Estimates for ideal, clean interfaces

| compound | method | work of separation [J/m²] |
|---|---|---|
| B27-TiB(001)/B2 HoRh(100) stack | ML-estimated r²SCAN+rVV10 | 4.83 |
| cubic Nb3Pt(100)/orthorhombic Ru4Si3(001) stack | ML-estimated r²SCAN+rVV10 | 4.62 |